Estimated by a model fitted to DFT

crystal & method & remark & interfacial work of separation [J/m²] \\
\hline
Pnnm PtGe2(101) on P63/mmc Be(0001) & ML-r²SCAN+rVV10 & - & 2.47 \\
CuAu(101)/C-ended Ti$_3$AlC(001) (antiperovskite type) & ML-r²SCAN+rVV10 & this method has passed no lab check, and failed one on pairs that react & 2.61 \\
film of Lu(10$\bar{1}$1) on Re(0001) & ML-r²SCAN+rVV10 & - & 3.87 \\
Fm-3m VH2(111) on Fm-3m Cu(110) & ML-r²SCAN+rVV10 & - & 2.35 \\
film of TaAs(001) on AgTaF$_6$(001) & ML-r²SCAN+rVV10 & this method failed a lab check: work of separation & 1.37 \\
film of NiSi$_3$P$_4$(100) on CaMoO$_4$(001) & ML-r²SCAN+rVV10 & - & 0.49 \\
film of PaN(100) on Zr$_5$Te$_6$(11$\bar{2}$0) & ML-r²SCAN+rVV10 & - & 2.07 \\
Fm-3m Au(111) on P-62m SrP(10-10) & ML-r²SCAN+rVV10 & this method failed a lab check: work of separation & 1.75 \\
Fd-3m MgCu2(100) on I41/amd WB(001) & ML-r²SCAN+rVV10 & - & 3.24 \\
film of Fe$_3$Si(110) on La$_2$TiO$_5$(100) & ML-r²SCAN+rVV10 & this method failed a lab check: work of separation & 1.86 \\
Mg(0001) on LaAlO3(11−20) (rhombohedral perovskite structure) & ML-r²SCAN+rVV10 & this method failed a lab check: a work of adhesion's change between two substrates & 0.91 \\
F-43m InAs(110) on P-3m1 BaMg2Bi2(0001) & ML-r²SCAN+rVV10 & - & 0.71 \\